Approximate values: calculated results with some random noise added.

According to approximate r2SCAN+rVV10 with HSE06 band edges, the conduction band offset Ec(ZrSSe) − Ec(SnSe₂) for a bilayer with ZrSSe on top of tin diselenide equals 0.21 eV.
For the conduction band offset Ec(PtSe₂) − Ec(InSe) for a bilayer with platinum diselenide on top of indium monoselenide, the approximate r2SCAN+rVV10 with HSE06 band edges value is about -0.25 eV.
We consider MoSeTe on Bi2Se3 (remark: unreliable, as it has next to no gap), for which the approximate r2SCAN+rVV10 with HSE06 band edges conduction band offset Ec(MoSeTe) − Ec(Bi₂Se₃) is 1.7 eV.
For the conduction band offset Ec(LaOCl) − Ec(PdS₂) for a bilayer with lanthanum oxychloride on top of palladium disulfide, the approximate r2SCAN+rVV10 with HSE06 band edges value is 2.26 eV.
In the approximate r2SCAN+rVV10 with HSE06 band edges description of MoSeTe on MoSe2, the conduction band offset Ec(MoSeTe) − Ec(MoSe₂) is 0.19 eV.
The short answer is that the approximate r2SCAN+rVV10 with HSE06 band edges conduction band offset Ec(PbFI) − Ec(Bi₂Te₃) for a bilayer with PbFI on top of bismuth telluride is about 0.5 eV.
The approximate r2SCAN+rVV10 with HSE06 band edges result for the conduction band offset Ec(LaOCl) − Ec(WS₂) of a bilayer with lanthanum oxychloride on top of tungsten disulfide is about 1.91 eV.
If you need the conduction band offset Ec(WSe₂) − Ec(SnS) for a bilayer with tungsten diselenide on top of tin monosulfide, approximate r2SCAN+rVV10 with HSE06 band edges gives about 0.15 eV.
Evaluating the conduction band offset Ec(CdCl₂) − Ec(YOBr) for a bilayer with cadmium chloride on top of yttrium oxybromide with approximate r2SCAN+rVV10 with HSE06 band edges gives about -1.22 eV.
In the approximate r2SCAN+rVV10 with HSE06 band edges description of a bilayer with bismuth triiodide on top of In2Se3-oct, the conduction band offset Ec(BiI₃) − Ec(In₂Se₃-oct) is about 0.9 eV.
The short answer is that the approximate r2SCAN+rVV10 with HSE06 band edges conduction band offset Ec(PdS₂) − Ec(PtS₂) for a bilayer with palladium disulfide on top of platinum disulfide is about 0.21 eV.
Approximate r2SCAN+rVV10 with HSE06 band edges predicts the conduction band offset Ec(PtSeS) − Ec(ZrNI) for a bilayer with PtSeS on top of zirconium nitride iodide to be about -0.16 eV.
What does approximate r2SCAN+rVV10 with HSE06 band edges give for the conduction band offset Ec(MoSTe) − Ec(phosphorene) of a bilayer with MoSTe on top of phosphorene? about 0.8 eV.
Going by approximate r2SCAN+rVV10 with HSE06 band edges, the conduction band offset Ec(CH) − Ec(MoSi₂N₄) for a bilayer with CH on top of MoSi₂N₄ should be 2.05 eV.
When Bi2Se3 on GeI2 is treated with approximate r2SCAN+rVV10 with HSE06 band edges, the conduction band offset Ec(Bi₂Se₃) − Ec(GeI₂) is -2.1 eV.
Question: For a bilayer with PtTeSe on top of molybdenum ditelluride, what is the conduction band offset Ec(PtTeSe) − Ec(MoTe₂) in approximate r2SCAN+rVV10 with HSE06 band edges? Answer: -0.7 eV.
With approximate r2SCAN+rVV10 with HSE06 band edges, the conduction band offset Ec(WSeS) − Ec(SnS₂) for a bilayer with tungsten sulfoselenide on top of tin disulfide is about 0.70 eV.
